Estimates for ideal, clean interfaces

formula & theory & ideal work of separation [J/m^2] \\
\hline
RuSb2(101) on a CaO(100) substrate & ML-predicted r2SCAN+rVV10 & 0.7 \\
tetragonal HfO2(100) on an YAlO3(100) substrate & ML-predicted r2SCAN+rVV10 & 2.6 \\